monoclinic UV₄Se₆S₂(110) surface (space group Cm) / ML-r²SCAN / adsorption energy of Cl by r2SCAN: -1.08 eV